ML estimates for materials that may not exist

ML-r2SCAN+rVV10 run on NiSb2(010)/BaTe3(101) (remark: this method failed a lab check) finished: work of separation W_sep = 0.65 J/m^2
an ML model of the study of adsorption in HSE06+D4 (starting from r2SCAN's structures) run on Mg2Ta3N5 in #194, (0001) surface plane finished: O adsorption energy (HSE06+D4) = -1.29 eV
ML-r2SCAN+D3 run on amorphous AsSbTeS (atomic ratio As:Sb:Te:S = 15:7:10:68) (remark: a learned potential made the glass) finished: E_form = -0.01 eV atom⁻¹
ML-r2SCAN+rVV10 run on Al(111) on Ta2C(0001) (anti-CdI2 structure) (remark: this method failed a lab check) finished: work of separation W_sep = 4.10 J/m^2
ML-r2SCAN run on Zr2GaP in #11 finished: G = 84 GPa
ML-r2SCAN run on amorphous B58Si42 oxide (remark: a learned potential made the glass) finished: static relative permittivity εr = 3.64
ML-r2SCAN run on Ba4Nb2O9 in #174 finished: αV/3 at 300 K = 11.7 ppm/K
ML-r2SCAN+rVV10 run on Ag(111) contact to 1L PtS2 finished: unrelaxed work of separation W_sep = 0.89 J/m^2
ML-r2SCAN with HSE06 band edges run on MgCO3 in #167, iron at the magnesium position (remark: further charges may be stable) finished: transition level ε(+1/0) measured from the VBM = 2.63 eV
ML-HSE06+SOC run on AlAs0.5625P0.25Sb0.1875/Al0.25Ga0.75As0.875Sb0.125 interface on a (110) GaAs substrate (remark: this method failed a lab check) finished: ΔEv (first layer relative to the second layer) = -0.38 eV
ML-r2SCAN on a learned potential's paths run on CdMg4Se5 in I-4m2, Se migration by the interstitial mechanism, path: the easiest finished: migration barrier = 0.38 eV
ML-r2SCAN run on FeB4 contact on AlSb(001) finished: energy per unit interface area = 1.49 J/m^2
ML-r2SCAN+rVV10 run on ZnIn2Te2S2 in #1, temperature: 300 K finished: monoisotopic lattice thermal conductivity = 5.0 W/mK
ML-r2SCAN+U run on CuMg(OH)4 in #2 finished: average electron effective mass = 20.8 mₑ
ML-r2SCAN run on amorphous Si–Sr–Y–O–N (20.5 at.% Si, 18.4 at.% Sr, 2.9 at.% Y, 46.5 at.% O and 11.6 at.% N) (remark: a learned potential made the glass) finished: E_form = -2.80 eV atom⁻¹
ML-r2SCAN run on LiSnSbTe3 in #156 finished: G = 19.0 GPa
ML-r2SCAN+rVV10 with HSE06 band edges run on Fd-3m Bi2Ir2O7(110) on R-3c IrF3(0001) (remark: this method failed a lab check) finished: n-SBH = 2.04 eV
ML-r2SCAN run on PbYIO6 in P-31c finished: G = 38.6 GPa
an ML model of the study of adsorption in HSE06 (starting from r2SCAN's structures) run on ScPd9Ag4 in #194, (0001) surface plane finished: adsorption energy E_ads of H at the HSE06 level = -0.68 eV
ML-r2SCAN+rVV10 run on HfTe2 contact to 1L HfSe2 finished: unrelaxed work of separation W_sep = 0.23 J/m^2
ML-r2SCAN run on MnGaAl2 in #136 finished: K0 = 90 GPa
ML-r2SCAN run on Y2Mn7B3 in #191, (10-13) surface plane finished: surface energy γ = 1.90 J/m^2
ML-r2SCAN+rVV10 run on MgGa2SiN4 in P-42m, (001) surface finished: surface energy γ = 2.76 J/m^2
ML-r2SCAN+rVV10 with HSE06 band edges run on Ru(11-20) contact to 1L PtTe2 (remark: this method failed a lab check) finished: n-SBH = 1.21 eV